Surrogate-model predictions

Calculations on a complex of substitutional Al on the Zr sublattice and P substituting for Zr in monoclinic ZrO2 with surrogate HSE06 yield a Fermi-level-dependent binding energy at the host's own trapped hole's level of 0.49 eV. Calculations on Al on In's site next to Ba on In's site in bixbyite In2O3 with ML-HSE06 yield a binding energy (positive if they attract) (Al_In(0) + Ba_In(+1) → Al_In–Ba_In(+1)) of 0.81 eV. With ML-predicted HSE06, we obtain for a Na atom at an interstitial site next to an extra, interstitial Na atom in α-quartz SiO2 an energy gain upon Na_i(+1) + Na_i(+1) → Na_i–Na_i(+2) of -1.08 eV. With surrogate HSE06, we obtain for the nearest-neighbour pair of interstitial C and the B_Ca substitutional defect in fluorite CaF2 a defect-pair binding energy for B_Ca(+1) + C_i(0) → B_Ca–C_i(+1) of 2.4 eV.